Machine-learning estimates, not calculations

polar orthorhombic hafnium oxide, interstitial vanadium diffusion, charge state +3 by estimated r²SCAN => migration barrier 2.55 eV
CdTe, interstitial Sb with charge +3, zinc-blende by ML-predicted HSE06 => energy barrier for diffusion (excluding formation) 1.01 eV
BeO (P63mc), migration of interstitial Ge, wurtzite, charge 0 by estimated r2SCAN => migration barrier 0.95 eV
β-Si3N4, mobile interstitial Zr, q = 0 by ML-predicted r2SCAN => rate-limiting migration barrier 0.53 eV
Y3Al5O12 (Ia-3d), migration of interstitial Ta, garnet, charge +5 by estimated r2SCAN => energy barrier for diffusion (excluding formation) 1.79 eV
CaF2 (Fm-3m), 0 state of S(i), fluorite-type by ML-predicted r2SCAN => energy barrier for diffusion (excluding formation) 0.62 eV
AlAs, interstitial Sb atom carrying total charge +3, zinc-blende by ML-estimated r2SCAN => long-range migration barrier 1.62 eV
ZrO2 (P21/c), Zn_i in charge state 0, monoclinic by estimated r2SCAN => energy barrier for diffusion (excluding formation) 2.15 eV